Estimates, from a fitted model

Columns: ML-estimated bandgap [eV]; ML-estimated total thermal conductivity [W/(m K)]; ML-estimated Debye characteristic temperature [K]; ML-estimated modulus of rigidity [gigapascals]; ML-estimated melting point [kelvin]
Co(BrO3)2 3.73, 2.5, 246, 15.4, 580
YAgSnSe4 1.15, 0.76, 190, 17.9, 1200
CuCrPS4 1.31, 1.6, 284, 25.3, 1100
Ag2CdSiS4 2.72, 0.56, 230, 17.5, 1200
SnSr2O3Br2 3.72, 1.9, 254, 25.6, 1500
Sn2Br5N 2.41, 1.1, 137, 9.1, 530
Cs3Nb2SbSe11 1.39, 0.51, 144, 9.0, 960
BCuSe2 3.01, 5.7, 339, 48.6, 1200
Ce(AlS2)3 2.39, 1.4, 335, 26.7, 1600
Co0.25Zn0.75Te1.88 0.68, 1.3, 216, 23.5, 990
TiSO 1.18, 4.6, 435, 46.4, 1600
NaErSe0.02S1.98 3.87, 3.3, 310, 32.8, 1900
hexagonal CaCuSO [P63mc] 1.76, 2.9, 327, 27.5, 1300
MnSeO0.6S2.4 2.17, 1.9, 226, 13.5, 670
Er(AlS2)3 3.05, 1.5, 341, 29.9, 1500
RbCuBr3 1.73, 0.66, 136, 7.0, 710
SrLa2HfO6 5.27, 2.4, 401, 68, 2700
Na2Hg3Br8 3.15, 0.35, 112, 6.2, 520
MnI1.94Cl0.06 4.14, 1.3, 139, 9.2, 870
Cu7PdS5Br 1.38, 1.0, 246, 23.3, 1100
As0.1Bi0.9SI 1.58, 0.64, 136, 11.9, 780
hexagonal Pr3WBr3O6 [P63/m] 3.30, 1.3, 295, 42.0, 1700
In0.4Al0.6Se 1.92, 1.6, 196, 15.8, 1100
Cs0.04Na1.96ReH9 5.42, 2.3, 316, 12.2, 580
La3LuTe0.6Se5.4 1.33, 0.8, 218, 29.8, 1800
CaRh2(V2O7)2 1.47, 3.4, 415, 40.0, 1400
BrGaO2 3.06, 4.2, 299, 30.1, 930
Zn4H6C6N9Cl3O 4.42, 1.6, 267, 9.6, 610
SPdO 1.34, 13, 253, 22.3, 950
RbInI3 2.09, 0.38, 106, 5.8, 610
trigonal PrCrTeO6 [P-31c] 2.81, 4.3, 449, 65, 2000
FeTa3Se10 0.51, 1.6, 197, 22.7, 1300